ML estimates for possibly hypothetical materials.

BPd3O4 [Pm-3n], (211) surface | ML-r2SCAN meta-GGA | r²SCAN adsorption energy of H: -1.09 eV
Si4Bi4Ir15Pt5 [I4/mmm], (001) surface | ML-RPBE | RPBE E_ad(OH): 0.92 eV